Estimated by a model fitted to DFT

With estimated r2SCAN+rVV10, we obtain for tetragonal InBi (001) grown on cubic Nb₃Al₂C (100) a work of separation of 2 J/m².
Calculations on hexagonal LaGa₂ (101̄2) grown on cubic ZnSe (110) with estimated r2SCAN+rVV10 (remark: this method failed a lab check: work of separation) yield a work of separation of 1.1 J/m².
With estimated r2SCAN+rVV10, we obtain for orthorhombic CrB (010) grown on cubic BP (110) (remark: this method failed a lab check: work of separation) a work of separation of 3.2 J/m².
With estimated r2SCAN+rVV10, we obtain for hexagonal TiSe (101̄0) grown on tetragonal KInTe₂ (110) (remark: this method failed a lab check: work of separation) a work of separation of 0.7 J/m².
Calculations on Sc(0001) on ThO2(110) (fluorite structure) with estimated r2SCAN+rVV10 (remark: this method failed a lab check: a work of adhesion's change between two substrates) yield a work of separation of 1.7 J/m².
With estimated r2SCAN+rVV10, we obtain for tetragonal Mo₂B (001) grown on CsCl-type ThTe (110) a work of separation of 2.9 J/m².
Calculations on orthorhombic ZrTe₅ (010) grown on trigonal La₂O₃ (0001) with estimated r2SCAN+rVV10 (remark: this method failed a lab check: work of separation) yield a work of separation of 0.3 J/m².
Calculations on L12 ThRh₃ (100) grown on rhombohedral Ba₂NF (011̄2) with estimated r2SCAN+rVV10 (remark: this method failed a lab check: work of separation) yield a work of separation of 0.9 J/m².
Calculations on hexagonal Ti (101̄0) grown on trigonal Tm₂O₂S (011̄1) with estimated r2SCAN+rVV10 (remark: this method failed a lab check: work of separation) yield a work of separation of 2.6 J/m².
With estimated r2SCAN+rVV10, we obtain for hexagonal Hf (0001) grown on hexagonal Ta₂GaC (0001) a work of separation of 5.3 J/m².
Calculations on Fm-3m Ag(100) on C2 Ni5Ge3(100) with estimated r2SCAN+rVV10 yield a work of separation of 2.4 J/m².
Calculations on cubic ScSb (100) grown on stannite Cu₂CdSnTe₄ (001) with estimated r2SCAN+rVV10 (remark: this method failed a lab check: work of separation) yield a work of separation of 0.6 J/m².
Calculations on Td-TaIrTe₄ (001) grown on cubic ZnSe (110) with estimated r2SCAN+rVV10 (remark: this method failed a lab check: work of separation) yield a work of separation of 0.2 J/m².
Calculations on Fm-3m LaSb(100) on I4/mcm Pt3Ge(112) with estimated r2SCAN+rVV10 yield a work of separation of 2.1 J/m².
With estimated r2SCAN+rVV10, we obtain for cubic Nb₃Ge (100) grown on rhombohedral RbDyO₂ (101̄4) (remark: this method failed a lab check: work of separation) a work of separation of 1.7 J/m².
With estimated r2SCAN+rVV10, we obtain for pyrite-type PdSb₂ (100) grown on orthorhombic PtGe₂ (101) a work of separation of 1.7 J/m².
Calculations on cubic InP (100) grown on kesterite Cu₂ZnGeTe₄ (001) with estimated r2SCAN+rVV10 yield a work of separation of 1.6 J/m².
With estimated r2SCAN+rVV10, we obtain for orthorhombic AlTaO₄ (010) grown on tetragonal Ca₄As₂O (001) a work of separation of 1.8 J/m².
Calculations on fcc Al (111) grown on hexagonal CrSb (0001) with estimated r2SCAN+rVV10 yield a work of separation of 2.2 J/m².
With estimated r2SCAN+rVV10, we obtain for hexagonal LaZn₅ (101̄0) grown on tetragonal Nb₄O₅ (101) a work of separation of 2.3 J/m².
With estimated r2SCAN+rVV10, we obtain for hexagonal NiSb (0001) grown on hexagonal InN (0001)A (remark: this method failed a lab check: work of separation) a work of separation of 2.4 J/m².
Calculations on rock-salt TbAs (100) grown on 1T-PdTe₂ (0001) with estimated r2SCAN+rVV10 yield a work of separation of 0.7 J/m².
Calculations on P3221 SiO2(10-11) on C2/c BiO2(111) with estimated r2SCAN+rVV10 yield a work of separation of 2.2 J/m².
With estimated r2SCAN+rVV10, we obtain for Fd-3m LuIr2(111) on Cmcm HfGe2(010) a work of separation of 3.9 J/m².